Machine-learning estimates, not calculations

{"compound": "zinc-blende SiGe", "system": "extra, interstitial Ge atom beside Nb replacing a Ge atom, an ordered alloy", "method": "estimated HSE06", "remark": "shallow levels aren't counted", "energy of the +1/0 transition below the conduction band bottom [eV]": 0.42}
{"compound": "monoclinic ZrO2", "system": "N occupying one O site next to the C_i defect", "method": "estimated HSE06", "remark": "shallow levels aren't counted", "+7/+3 thermodynamic level below the CBM [eV]": 4.45}
{"compound": "wurtzite ZnO", "system": "Re on Zn's site next to a vacancy of Zn", "method": "surrogate HSE06", "remark": "shallow levels aren't counted", "energy of the +1/0 transition below the conduction band bottom [eV]": 0.46}
{"compound": "β-Ga2O3", "system": "Al on Ga's site next to Na on Ga's site", "method": "ML-estimated HSE06", "remark": "shallow levels aren't counted", "distance of the -1/-2 level below the conduction band [eV]": 2.76}
{"compound": "monoclinic HfO2", "system": "extra, interstitial Be atom beside a Te_O substitution", "method": "ML-estimated HSE06", "remark": "shallow levels aren't counted", "E_C − ε(+8/+6) [eV]": 5.1}
{"compound": "rutile TiO2", "space_group": "P42/mnm", "system": "N_O-Ni_i complex", "method": "estimated HSE06", "remark": "shallow levels aren't counted", "E_C − ε(+7/+6) [eV]": 1.98}
{"compound": "wurtzite GaN", "space_group": "P63mc", "system": "Si substituting for N beside a Mn atom occupying a Ga site", "method": "ML-predicted HSE06", "remark": "shallow levels aren't counted", "+5/+4 level below the conduction band minimum [eV]": 3.16}
{"compound": "diamond-cubic Ge", "space_group": "Fd-3m", "system": "interstitial Na next to interstitial Na", "method": "ML-HSE06", "remark": "shallow levels aren't counted", "transition level below conduction band (+2/0) [eV]": 0.11}
{"compound": "HfZrO4", "space_group": "Pc", "system": "complex of Si substituting for Zr and Sr on the Hf sublattice at nearest-neighbour separation, an ordered alloy", "method": "ML-estimated HSE06", "remark": "shallow levels aren't counted", "0/-2 transition level relative to the CBM (downward) [eV]": 4.01}
{"compound": "Si2N2O", "space_group": "Cmc21", "system": "C on N's site next to interstitial Cr", "method": "ML-estimated HSE06", "remark": "shallow levels aren't counted", "charge transition level (+1/0) below the conduction band minimum [eV]": 4.01}
{"compound": "quartz-type GeO2", "system": "substitutional Sc on the Ge site paired with the Ge interstitial at nearest-neighbour distance", "method": "ML-estimated HSE06", "remark": "shallow levels aren't counted", "+2/+1 thermodynamic level below the CBM [eV]": 4.85}
{"compound": "rutile SnO2", "space_group": "P42/mnm", "system": "Mg-on-Sn substitution in the first coordination shell of the Mg-on-Sn substitution", "method": "ML-estimated HSE06", "remark": "shallow levels aren't counted", "-3/-4 level below the conduction band minimum [eV]": 0.18}